{"compound": "PbSn9O20", "space_group": "Cmmm", "method": "ML-r²SCAN + SOC", "conduction spin splitting coefficient α [eV Å]": 0.0000}